Provenance: each value below was estimated by a machine-learned model emulating the named method, and none was calculated or measured. Some random noise has been added.

If ML-estimated r2SCAN is used for interstitial Ti at the interface of silicon(110) with an overlayer of YZn (remark: an idealized interface), the resulting segregation energy (final minus initial energy as the dopant leaves the semiconductor interior for the best interface site) is -1.6 eV.
In this work, the interfacial segregation energy (energy at the preferred interface site, taking the semiconductor interior as zero) for a single Zn interstitial located at the silicon(110)/tantalum digermanide boundary (remark: an idealized interface) at the ML-estimated r2SCAN level is -2.2 eV.
The entry for a substitutional Be atom placed at the rhodium silicide (FeSi type)-on-SiGe(001) interface (remark: an idealized interface) records the ML-estimated r2SCAN best-site segregation energy (interface minus semiconductor interior) as -1.2 eV.
Modelling the amorphous Zr<sub>0.8</sub>Sc<sub>0.2</sub>O<sub>1.9</sub>/germanium(001) heterointerface hosting B on the Ge sublattice (remark: an idealized interface; a learned potential made the glass) with ML-estimated r2SCAN, one finds that the interface segregation energy (referenced to the dopant inside the semiconductor, negative if the best interface site attracts it) is -1.7 eV.
